Estimated by a model fitted to DFT

ML-predicted r²SCAN+rVV10 run on TlInSe₂ (110)/FeF₂ (110) interface finished: work of separation (WoS) = 0.8 J/m²
ML-predicted r²SCAN+rVV10 run on tetragonal GeO₂ (100)/MgAl₂C₂ (0001) interface finished: work of separation (WoS) = 1.25 J/m²